Estimates for ideal, clean interfaces

Im-3m Ta(110) on Pnma Ni3B(001) was studied in ML-predicted r²SCAN+rVV10, where its work of interfacial separation equals 4.99 J/m².
the La$_2$BiO$_2$(101)/NbRh$_3$(100) interface was studied in ML-predicted r²SCAN+rVV10, where its work of interfacial separation equals 2.47 J/m².
Within ML-predicted r²SCAN+rVV10, I41/amd YSi2(101) on P-1 CaGe2O5(10-1) (remark: this method failed a lab check: work of separation) is found to have a work of interfacial separation of 1.79 J/m².
Within ML-predicted r²SCAN+rVV10, the SiGe(110)/ZnSiAs$_2$(101) interface is found to have a work of interfacial separation of 1.53 J/m².